Machine-learning estimates, not calculations

polar orthorhombic HfO2, substitutional La on the Hf site paired with a single F interstitial at nearest-neighbour distance by estimated HSE06 -> association energy for La_Hf(0) + F_i(0) → La_Hf–F_i(0) 1.44 eV